Estimated by a model fitted to DFT

## Fm-3m PbF2(110) on Pa-3 PtAs2(110)
estimated r²SCAN+rVV10 results
work of separation W_sep: 0.56 J/m2

## WSi2(110) [I4/mmm] on a RbF(100) [Fm-3m] substrate
estimated r²SCAN+rVV10 results
remark: this method failed a lab check: work of separation
work of separation W_sep: 0.75 J/m2

## Pt(111) on Bi2O3(−101) (bismite structure)
estimated r²SCAN+rVV10 results
remark: this method failed a lab check: a work of adhesion's change between two substrates
work of separation W_sep: 1.13 J/m2

## HfRu(110) [Pm-3m] on a CaF2(110) [Fm-3m] substrate
estimated r²SCAN+rVV10 results
remark: this method failed a lab check: work of separation
work of separation W_sep: 0.92 J/m2

## Pnma IrSi(011) on I41/amd Sn(101)
estimated r²SCAN+rVV10 results
work of separation W_sep: 1.89 J/m2

## Pt(110) [Fm-3m] on a ThRh3(100) [Pm-3m] substrate
estimated r²SCAN+rVV10 results
work of separation W_sep: 4.7 J/m2

## NbSe2(0001) [P6_3/mmc] on a NiMnSb(111) [F-43m] substrate
estimated r²SCAN+rVV10 results
work of separation W_sep: 1.69 J/m2

## Au(110) [Fm-3m] on a MnIr(101) [P4/mmm] substrate
estimated r²SCAN+rVV10 results
work of separation W_sep: 2.96 J/m2